Please note that all values here are machine-learned estimates of the indicated method's results, not actual calculations or measurements. Some random noise has been added.

The estimated r2SCAN prediction for the bulk-to-interface segregation energy of the B_Si substitutional defect located at the Si(001)/CoAl (CsCl type) boundary (remark: an idealized interface) is -0.58 eV.
We consider substitutional P on the Ge site at the Ge(001) face beneath a layer of Sc5Si3 (remark: an idealized interface), for which the estimated r2SCAN interfacial segregation energy (energy at the preferred interface site, taking the semiconductor interior as zero) is -2.2 eV.
Evaluating the segregation energy per dopant atom for an interface between Rh (fcc) and SiGe(001) containing one Zn atom in place of a host Si atom (remark: an idealized interface) with estimated r2SCAN gives -0.7 eV.
Here the interface segregation energy (lowest-energy interface site minus semiconductor bulk site) for the Cu_i defect at the boundary between Si3Ge(001) and a film of amorphous Y2Zr2O7 (remark: an idealized interface; a learned potential made the glass) is given by estimated r2SCAN as -0.4 eV.
The estimated r2SCAN prediction for the solute segregation energy (energy with the dopant at its preferred interface site less that with it in the semiconductor) of an interstitial Ta atom at the LaZn5 (relaxed from COD 2233312)/Ge(001) interface (remark: an idealized interface) is -2.95 eV.
With exchange and correlation described by estimated r2SCAN, the segregation energy (final minus initial energy as the dopant leaves the semiconductor interior for the best interface site) for one F atom in an interstitial position where Mn5Ge3 (Mn5Si3 type) meets SiGe(110) (remark: an idealized interface) is -1.8 eV.
For a single Cl interstitial located at the SiGe(001)/Ga boundary (remark: an idealized interface), estimated r2SCAN gives the bulk-to-interface transfer energy (dopant energy at the best interface site minus that in the semiconductor) as -3.0 eV.
Within the estimated r2SCAN approximation, the segregation energy for the Mo2C/Si(110) heterointerface hosting C occupying one Si site (remark: an idealized interface) takes the value -1.2 eV.
This section concerns the Cu interstitial sitting between the LaSi2 (ThSi2 type) film and the SiGe(001) surface (remark: an idealized interface), whose segregation energy in estimated r2SCAN is about -1.5 eV.
What does estimated r2SCAN give for the segregation energy (dopant energy at the best interface site minus that inside the semiconductor) of P at a site normally held by Si at the Si(001) face beneath a layer of GdSi2 (ThSi2 type) (remark: an idealized interface)? -1.4 eV.
The estimated r2SCAN functional places the interfacial segregation energy (energy at the preferred interface site, taking the semiconductor interior as zero) for the B_Si substitutional defect where amorphous Si0.6Ca0.4O1.16N0.29 meets SiGe(001) (remark: an idealized interface; a learned potential made the glass) at about -0.22 eV.
Entry for an interface between Al (fcc) and Si(110) containing a single H interstitial (remark: an idealized interface): estimated r2SCAN segregation energy per atom (most stable interface position minus a position inside the semiconductor) = about -1.15 eV.
With estimated r2SCAN, the dopant segregation energy (best interface site relative to the semiconductor interior, negative if the interface is preferred) for an extra Ag atom between lattice sites at an interface site in the CuS2 (relaxed from COD 9000742)/Si(110) stack (remark: an idealized interface) is -1.89 eV.
Within the estimated r2SCAN approximation, the energy of segregation (dopant at the optimal interface site minus dopant in the semiconductor) for the Se-on-Si substitution at the interface of Si(001) with an overlayer of Pb (remark: an idealized interface) takes the value -2.5 eV.
The short answer is that the estimated r2SCAN segregation energy for interstitial Pt at the plane of contact between Yb3Ge5 and Ge(001) (remark: an idealized interface) is -3.6 eV.
For reference, the estimated r2SCAN segregation energy (negative when the best interface site is more stable than a site inside the semiconductor) for a substitutional As atom at the Si(001) face beneath a layer of Ni3Ge (Cu3Au type) (remark: an idealized interface) is -0.6 eV.
According to estimated r2SCAN, the best-site segregation energy (interface minus semiconductor interior) for TaN on Si(111) with Sn on the Si sublattice at the interface (remark: an idealized interface) equals 0.0 eV.
Method: estimated r2SCAN; property: interface segregation energy (referenced to the dopant inside the semiconductor, negative if the best interface site attracts it); structure: an interface between Al and Si(111) containing Zn at a site normally held by Si (remark: an idealized interface); value: about -2.0 eV.
